Estimated by a model fitted to DFT

Crystal, Functional, Remark, Ideal work of separation [J/m^2]
Pnma NiGe (001) on Fm-3m Th (110), ML-estimated r²SCAN+rVV10, -, 3
La (001) on Al-terminated V2AlC (0001), ML-estimated r²SCAN+rVV10, "this method has passed no lab check, and failed one on pairs that react", 2.2
I4/mmm TiH2 (112) on P-6m2 WN (10-10), ML-estimated r²SCAN+rVV10, -, 2.6
Im-3m Cr(111) on Fm-3m YH2(111), ML-estimated r²SCAN+rVV10, -, 1.9
P6/mmm NdGa2 (0001) on P63/mmc V2AlC (0001), ML-estimated r²SCAN+rVV10, -, 3.6
I4/mcm Mo2B (211) on I4/mmm TiGa3 (112), ML-estimated r²SCAN+rVV10, -, 3.8
Y (0001) on MgCO3 (10−14), ML-estimated r²SCAN+rVV10, this method failed a lab check: a work of adhesion's change between two substrates, 0.8
Fm-3m Cu (110) on P63/mmc K3Sb (0001), ML-estimated r²SCAN+rVV10, this method failed a lab check: work of separation, 0.9
I41md NbP (101) on R3m Ga3PO7 (11-20), ML-estimated r²SCAN+rVV10, this method failed a lab check: work of separation, 2.2
Cmc21 ZrGeTe4 (010) on P-3m1 MgI2 (0001), ML-estimated r²SCAN+rVV10, -, 0.2
Fm-3m Pd (110) on P63/mmc YSF (10-10), ML-estimated r²SCAN+rVV10, this method failed a lab check: work of separation, 1.6
Pm-3m Sc3InN(110) on Cmcm La3TaO7(001), ML-estimated r²SCAN+rVV10, this method failed a lab check: work of separation, 1.9
Pm-3m VRh3 (110) on P63/mmc TlInS2 (0001), ML-estimated r²SCAN+rVV10, this method failed a lab check: work of separation, 1.9
Fm-3m TiN (100) on P6/mmm ThNi2 (0001), ML-estimated r²SCAN+rVV10, -, 2.6
Pm-3m Ba3SnO (111) on P63/mmc Ti (0001), ML-estimated r²SCAN+rVV10, -, 2.3
P63/mmc Ru (0001) on R-3m LiPb (11-20), ML-estimated r²SCAN+rVV10, -, 2.5
P4/mmm MnPd (110) on Fm-3m Ag (110), ML-estimated r²SCAN+rVV10, -, 2.4
Cmcm ZrSi2(010) on 4H SiC(11-20), ML-estimated r²SCAN+rVV10, this method failed a lab check: work of separation, 3.6
P-3m1 Ba3MgNb2O9 (10-12) on Pm-3m BaSnO3 (100), ML-estimated r²SCAN+rVV10, -, 1.5
Fm-3m GeTe(111) on P63/mmc MoSe2(0001), ML-estimated r²SCAN+rVV10, -, 0.3
Fm-3m LaTe(100) on Pn-3m SiC2N4(110), ML-estimated r²SCAN+rVV10, this method failed a lab check: work of separation, 0.7
Pm-3m TmTl(111) on Pnma Ca2Sn(100), ML-estimated r²SCAN+rVV10, this method failed a lab check: work of separation, 1.5
I41/amd Mo2N (101) on Pm-3m BaZrO3 (110), ML-estimated r²SCAN+rVV10, this method failed a lab check: work of separation, 2
P42/mnm RuO2 (100) on I4/mmm VNi3 (101), ML-estimated r²SCAN+rVV10, -, 5.2
Pm-3m LaSn3(100) on P42/nmc ZrO2(100), ML-estimated r²SCAN+rVV10, this method failed a lab check: work of separation, 1.1
R3c BiFeO3 (11-20) on R-3m NaTmS2 (10-14), ML-estimated r²SCAN+rVV10, -, 1.1
Fd-3m HfMo2 (100) on I-4 Cu2ZnSnS4 (001), ML-estimated r²SCAN+rVV10, this method failed a lab check: work of separation, 3.9
Pnma PbCl2 (001) on P-3m1 CaMg2As2 (0001), ML-estimated r²SCAN+rVV10, -, 0.8
P-3m1 SnS2 (0001) on Pnma TcP3 (100), ML-estimated r²SCAN+rVV10, -, 0.4
Fm-3m Co (110) on P-6m2 MoP (10-10), ML-estimated r²SCAN+rVV10, -, 3.8
Pnma PdGe(101) on P4/nmm TaMoN(001), ML-estimated r²SCAN+rVV10, -, 1.6
R-3m LiPb (01-12) on Pnma Pt2Ge3 (100), ML-estimated r²SCAN+rVV10, -, 1.7